Surrogate-model predictions

Crystal, Space group, Case, Theory, Remark, Trap depth Ec − Et (7+/5+) [eV]
monoclinic HfO2, P21/c, In on Hf's site next to Te on O's site, estimated HSE06 hybrid DFT, shallow levels aren't counted, 5.23